Estimates from a network trained on simulations for real and hypothetical materials (not simulated directly)

| Compound | Space group | Case | Functional | Result |
|---|---|---|---|---|
| orthorhombic As2S5 (arsenic(V) sulfide) | P212121, orthorhombic | at a temperature of 300 K | ML-r²SCAN | phonon thermal conductivity of the isotopically pure crystal 0.7 W/m-K |
| tetragonal Ba4Sb2O(001)/orthorhombic BiGaO3(001) heterostructure | - | - | ML-r2SCAN+rVV10 with HSE06 band edges | valence-band offset (film minus the substrate) 2.6 eV |